Estimated by a model fitted to DFT

surrogate r2SCAN+rVV10 predicts that Al (100)/HfH₂ (101) has a work of separation per unit area of 2.21 J m⁻².
surrogate r2SCAN+rVV10 predicts that Mo (110)/Xe (110) (remark: this method failed a lab check: work of separation) has a work of separation per unit area of 0.34 J m⁻².